A fitted model's guesses for known or invented materials (not first-principles results)

Q: What does ML-r2SCAN meta-GGA give for the (20-3) surface of TlPuV2O8 [C2/m]?
A: The E_vac − E_VBM is 7.06 eV.

Q: What does ML-r2SCAN+rVV10 give for the (100) HgMg2Te2I2 surface [No. 115]?
A: The E_vac − E_VBM is 5.97 eV.

Task: estimate the ML-r2SCAN+U+rVV10 result for the (0001) Be8Fe7Si8GeO32 surface [No. 148].
Answer: E_vac − E_VBM 4.74 eV

Task: estimate the ML-r2SCAN+rVV10 result for the (100) surface of ZnTe2 [Pa-3].
Answer: E_vac − E_VBM 4.82 eV

Task: estimate the ML-r2SCAN meta-GGA result for the (10-10) SrLa4Si3O13 surface [No. 147].
Answer: E_vac − E_VBM 5.76 eV

Q: What does ML-r2SCAN+U give for the (001) surface of LiVSiO4 [P4122]?
A: The E_vac − E_VBM is 4.52 eV.

Q: What does ML-r2SCAN meta-GGA give for the (30-1) GeAsSe surface [No. 12]?
A: The E_vac − E_VBM is 5.19 eV.

Q: What does ML-r2SCAN meta-GGA give for the (100) facet of calcium gadolinium oxide (Ca2Gd2O5) [No. 11]?
A: The E_vac − E_VBM is 4.68 eV.